Estimates for ideal, clean interfaces

ML-r2SCAN+rVV10 gives SiO2(10-11) (P3221) with a ZnO2H2(001) (P212121) overlayer a work of separation of 1.96 J/m².
ML-r2SCAN+rVV10 predicts that KAgO(110) (I4/mmm) with an Os(10-10) (P63/mmc) overlayer (remark: this method failed a lab check: work of separation) has a work of separation of 0.9 J/m².
ML-r2SCAN+rVV10 predicts that HfIr3(111) (Pm-3m) with a ZrIr3(110) (Pm-3m) overlayer has a work of separation of 4.96 J/m².
ML-r2SCAN+rVV10 predicts that I4/mmm ZrAl3(001) on P-3m1 CaMg2Bi2(0001) (remark: this method failed a lab check: work of separation) has a work of separation of 1.21 J/m².
ML-r2SCAN+rVV10 predicts that NiAl(110) in contact with Ti-ended Ti2AlC(0001) (remark: this method has passed no lab check, and failed one on pairs that react) has a work of separation of 4.23 J/m².
ML-r2SCAN+rVV10 gives TaGe2(10-10) (P6222) with a TaN(10-10) (P-62m) overlayer a work of separation of 3.99 J/m².
ML-r2SCAN+rVV10 predicts that Cu2SiS3(010) (Cc) with a SiO2(100) (I-42d) overlayer has a work of separation of 1.69 J/m².
ML-r2SCAN+rVV10 gives In(101) in contact with C49-structured TiSi2(111) (remark: this method has passed no lab check, and failed one on pairs that react) a work of separation of 1.35 J/m².